ML-r2SCAN predicts that a stack with a mixed oxide of tungsten (75%) and silver (25%) between amorphous SiO2 and amorphous HfO2 (remark: a learned potential made the glass; this method failed a lab check; the HfO2 is largely crystalline) has a threshold shift of -0.519 V.
ML-r2SCAN gives amorphous SiO2/HfO2 with an oxide layer of 75% Sc and 25% Li (remark: a learned potential made the glass; this method failed a lab check; the HfO2 is largely crystalline) a threshold shift of -0.406 V.
ML-r2SCAN predicts that a stack with a mixed oxide of molybdenum (50%) and zirconium (50%) between amorphous SiO2 and amorphous HfO2 (remark: a learned potential made the glass; this method failed a lab check; the HfO2 is largely crystalline) has a threshold shift of -0.177 V.
ML-r2SCAN gives the a-SiO2/a-HfO2 interface with NdO_x interlayer (Nd dose 3.6×10¹⁴ cm⁻²) (remark: a learned potential made the glass; this method failed a lab check; the HfO2 is largely crystalline) a threshold shift of -0.574 V.
ML-r2SCAN gives a stack with a mixed oxide of actinium (75%) and vanadium (25%) between amorphous SiO2 and amorphous HfO2 (remark: a learned potential made the glass; this method failed a lab check; the HfO2 is largely crystalline) a threshold shift of -0.511 V.
ML-r2SCAN gives a stack with a mixed oxide of gadolinium (75%) and scandium (25%) between amorphous SiO2 and amorphous HfO2 (remark: a learned potential made the glass; this method failed a lab check; the HfO2 is largely crystalline) a threshold shift of -0.380 V.
ML-r2SCAN gives a stack with a mixed oxide of beryllium (50%) and praseodymium (50%) between amorphous SiO2 and amorphous HfO2 (remark: a learned potential made the glass; this method failed a lab check; the HfO2 is largely crystalline) a threshold shift of -0.331 V.
ML-r2SCAN gives a stack with a mixed oxide of germanium (50%) and samarium (50%) between amorphous SiO2 and amorphous HfO2 (remark: a learned potential made the glass; this method failed a lab check; the HfO2 is largely crystalline) a threshold shift of -0.263 V.